Within ML-r2SCAN+rVV10, the (001) surface of Si2Te3 (C2/m) is found to have an ionization potential of 5.5 eV.

Mg vacancy diffusion in Ba2CaMg4Tl2 (C2/m) (path: the easiest) was studied in ML-r2SCAN on a learned potential's paths, where its migration barrier equals 0.7 eV.

Al at the Sn position (AlSn) in MgZnSn2As4 (I-4) was studied in ML-HSE06 hybrid DFT (remark: further charges may be stable), where its transition level above valence band (0/-1) equals 0.0 eV.

Within ML-r2SCAN meta-GGA, CaPt2O6 (P-31m) is found to have a formation energy of -1.2 eV per atom.

Within ML-r2SCAN+rVV10, amorphous La63Al30Mo7 oxide (remark: a learned potential made the glass) is found to have a density of 5.5 g/cm³.

the Ta3Si/a-HfO2 interface was studied in ML-r2SCAN meta-GGA (remark: a learned potential made the glass), where its unrelaxed work of separation equals 2.6 J/m².

Within ML-r2SCAN with HSE06 band edges, Ge at the As position (GeAs) in CaIn2As2 (R-3m) (remark: further charges may be stable) is found to have a transition level above valence band (0/-1) of 0.0 eV.

SrLaCuSe3 (Cmcm) was studied in ML-r2SCAN+rVV10, where its hole mass equals 1.4 m_e.

Within ML-r2SCAN+rVV10, the (100) surface of Ca3ZnTe4 (P4/mmm) (from the bulk band edges) is found to have an ionization potential of 4.8 eV.

The (130) surface of Sr4V3AsO14 (C2) was studied in ML-r2SCAN meta-GGA, where its ionization potential equals 6.6 eV.

Sr3SbAs(010) (Pnma) (from the bulk band edges) was studied in ML-HSE06 hybrid DFT, where its ionization potential equals 3.5 eV.

Ni3FeO4 (I4/mmm) was studied in ML-HSE06 hybrid DFT, where its formation energy equals -1.3 eV per atom.

Within ML-r2SCAN meta-GGA, the (100) surface of Ti4Nb3Al9 (P4/mmm) is found to have a surface energy of 1.9 J/m².

SnO2(100) (P42/mnm) covered by SrCaGe(101) (Pnma) was studied in ML-r2SCAN+rVV10 with HSE06 band edges, where its valence offset (film less substrate) equals 3.3 eV.

CaSc4In2Sb2O15 (Pc) was studied in ML-r2SCAN+rVV10, where its hole mass equals 5 m_e.

Within ML-r2SCAN meta-GGA, VW on amorphous HfO2 (remark: a learned potential made the glass; this method failed a lab check) is found to have an effective work function of 3.8 eV.

WAg2Se4 in bilayer form was studied in ML-r2SCAN+rVV10 (remark: this method failed a lab check), where its work of separation equals 0.28 J/m².

Within ML-r2SCAN+rVV10 with HSE06 band edges, P4/nmm CaHBr(001) on C2/m Ga2O3(100), fit 2 is found to have a valence offset (film less substrate) of 0.6 eV.

Within ML-r2SCAN meta-GGA, Ti2NbPt5(101) (Ibam) is found to have a surface energy of 2.1 J/m².

La17Bi6InO36(010) (P1) was studied in ML-r2SCAN meta-GGA, where its ionization potential equals 4.5 eV.

Within ML-r2SCAN meta-GGA, Ir4ZnGe(110) (P4/mmm) is found to have a work function of 5.1 eV.

Within ML-DFT (PBEsol), Ag4SbAs3 (Cmcm) is found to have a shear modulus of 19 GPa.

The (001) surface of La2InO3 (Immm) was studied in ML-r2SCAN meta-GGA, where its adsorption energy of H by r2SCAN equals -0.3 eV.

Within ML-r2SCAN meta-GGA, RaCa2SnS4 (P3m1) is found to have an electronic permittivity by r2SCAN of 5.8.